Estimates for ideal, clean interfaces

We ran estimated r²SCAN+rVV10 on C2/m TaTe2(20-1) on P-31c Ti3O(10-11) and found that its interfacial work of separation is 2 J/m2.
We ran estimated r²SCAN+rVV10 on a film of bismuth(0001) [R-3m] on tantalum disilicide (10-10) [P6422] and found that its interfacial work of separation is 1.1 J/m2.
When the Pt3Sn(111)/titanium dioxide (110) (rutile structure) interface is calculated with estimated r²SCAN+rVV10 (remark: this method failed a lab check: a work of adhesion's change between two substrates), the interfacial work of separation is 0.9 J/m2.
When a film of Hf3AlN(001) [Cmcm] on erbium antimonide (100) [Fm-3m] is calculated with estimated r²SCAN+rVV10, the interfacial work of separation is 2 J/m2.
We ran estimated r²SCAN+rVV10 on a film of cesium lead bromide (010) [Pnma] on CsAgO(110) [I4/m] and found that its interfacial work of separation is 0.5 J/m2.
When Pt3Sn(111) on Zr-ended ZrB2(0001) (aluminium diboride structure) is calculated with estimated r²SCAN+rVV10 (remark: this method has passed no lab check, and failed one on pairs that react), the interfacial work of separation is 4.9 J/m2.
When a film of SiC2N4(100) [Pn-3m] on rubidium sulfide (111) [Fm-3m] is calculated with estimated r²SCAN+rVV10, the interfacial work of separation is 0.6 J/m2.
When a film of PdCu3(100) [Pm-3m] on zirconium dodecaboride (111) [Fm-3m] is calculated with estimated r²SCAN+rVV10, the interfacial work of separation is 4.1 J/m2.
When the Pt3Sn(111)/Sr-terminated strontium molybdate(IV) (001) (cubic perovskite type) interface is calculated with estimated r²SCAN+rVV10 (remark: this method has passed no lab check, and failed one on pairs that react), the interfacial work of separation is 1.6 J/m2.
We ran estimated r²SCAN+rVV10 on a film of Ti2GaN(0001) [P63/mmc] on TaNi2(110) [I4/mmm] and found that its interfacial work of separation is 5 J/m2.
When a film of nickel monosilicide (001) [Pnma] on thorium monophosphide (100) [Fm-3m] is calculated with estimated r²SCAN+rVV10, the interfacial work of separation is 2.1 J/m2.
We ran estimated r²SCAN+rVV10 on a film of scandium monogermanide (001) [Cmcm] on Ge4As2Te7(0001) [R-3m] (remark: this method failed a lab check: work of separation) and found that its interfacial work of separation is 0.9 J/m2.
When the AgMg(110)/yttrium fluoride (111) (β-YF3 type) interface is calculated with estimated r²SCAN+rVV10 (remark: this method failed a lab check: a work of adhesion's change between two substrates), the interfacial work of separation is 0.7 J/m2.
When a film of niobium phosphide (101) [I41md] on tungsten(100) [Im-3m] is calculated with estimated r²SCAN+rVV10, the interfacial work of separation is 5 J/m2.
We ran estimated r²SCAN+rVV10 on a film of PrMg(100) [Pm-3m] on SmSI(0001) [R-3m] (remark: this method failed a lab check: work of separation) and found that its interfacial work of separation is 0.8 J/m2.
When a film of tantalum nitride (100) [Fm-3m] on LaPt2(110) [Fd-3m] is calculated with estimated r²SCAN+rVV10, the interfacial work of separation is 2.2 J/m2.